- Y3SbO3 [C2/m]: ML-r2SCAN density-of-states mass m_d* for holes 1.2 m0